Estimates from a network trained on simulations for known or invented materials (not first-principles results)

Formula  Theory  Remark  Electron barrier from the first layer into the second [eV]
In0.4375Al0.5625As0.625P0.375/InAs0.75P0.25 on InP(001)  ML-HSE06 + spin-orbit coupling  this method failed a lab check  -0.81
junction between SiGe (Ge fraction 0.75) and SiGe (Ge fraction 0.46875), (001) orientation, at the in-plane lattice constant of Si0.46875Ge0.53125  ML-HSE06 + spin-orbit coupling  this method failed a lab check  -0.20
junction between InGaP (In fraction 0.5) and In0.3125Al0.4375Ga0.25Sb, (001) orientation, at the in-plane lattice constant of GaAs  ML-HSE06 + spin-orbit coupling  this method failed a lab check  -0.12
junction between In0.25Ga0.75As0.1875Sb0.8125 and InGaSb (In fraction 0.25), (001) orientation, at the in-plane lattice constant of In0.125Al0.875Sb  ML-HSE06 + spin-orbit coupling  this method failed a lab check  0.20
GaAs0.9375P0.0625/AlP0.5Sb0.5 on GaAs(001)  ML-HSE06 + spin-orbit coupling  this method failed a lab check  -0.09
junction between AlGaN (Al fraction 0.4375) and InAlN (In fraction 0.0625), (10−10) orientation, at the in-plane lattice constant of ZnO  ML-HSE06 + spin-orbit coupling  this method failed a lab check  0.40
junction between GaN and In0.3125Al0.25Ga0.4375N, (0001) orientation, at the in-plane lattice constant of Al0.1875Ga0.8125N  ML-HSE06 + spin-orbit coupling  this method failed a lab check  -0.57
junction between InGaAs (In fraction 0.5) and AlGaSb (Al fraction 0.9375), (001) orientation, at the in-plane lattice constant of InAs  ML-HSE06 + spin-orbit coupling  this method failed a lab check  1.26
junction between InAlP (In fraction 0.375) and GaAs, (001) orientation, at the in-plane lattice constant of ZnSe  ML-HSE06 + spin-orbit coupling  this method failed a lab check  -0.04
junction between GaSb and Al0.25Ga0.75As0.0625Sb0.9375, (001) orientation, at the in-plane lattice constant of AlSb  ML-HSE06 + spin-orbit coupling  this method failed a lab check  0.13
junction between SiGe (Ge fraction 0.96875) and ZnSe, (110) orientation, at the in-plane lattice constant of Ge  ML-HSE06 + spin-orbit coupling  this method failed a lab check  0.05
AlAs0.8125Sb0.1875/Al0.375Ga0.625As0.8125Sb0.1875 on In0.375Ga0.625As(001)  ML-HSE06 + spin-orbit coupling  this method failed a lab check  0.02
Al0.25Ga0.75Sb/In0.3125Al0.25Ga0.4375As0.25P0.75 on In0.5Al0.5As0.3125P0.6875(110)  ML-HSE06 + spin-orbit coupling  this method failed a lab check  0.18
junction between ZnS and In0.125Ga0.875As0.8125Sb0.1875, (110) orientation, at the in-plane lattice constant of Ge  ML-HSE06 + spin-orbit coupling  this method failed a lab check  -0.08
Si0.9375Ge0.0625/Si0.28125Ge0.71875 on Sn(001)  ML-HSE06 + spin-orbit coupling  this method failed a lab check  0.45
junction between GaAsP (P fraction 0.0625) and AlP, (001) orientation, at the in-plane lattice constant of InP  ML-HSE06 + spin-orbit coupling  this method failed a lab check  -0.01